{"formula": "lanthanum niobate", "sg": "#15", "xc": "ML-r2SCAN", "isotopically pure average lattice thermal conductivity at 300 K (r2SCAN, BTE) [W m-1 K-1]": 2.8}
{"formula": "lanthanum carbide La4C9", "sg": "#161", "case": "temperature: 300", "xc": "ML-r2SCAN", "isotopically pure average lattice thermal conductivity at 300 K (r2SCAN, BTE) [W m-1 K-1]": 2.3}
{"formula": "RbNd2YGeO7", "sg": "P-3", "xc": "ML-r2SCAN", "isotopically pure average lattice thermal conductivity at 300 K (r2SCAN, BTE) [W m-1 K-1]": 3.2}
{"formula": "tin tungsten sulfide SnWS3", "sg": "#62", "case": "calculated at 300 K", "xc": "ML-r2SCAN+rVV10", "isotopically pure κ_ph [W m-1 K-1]": 4}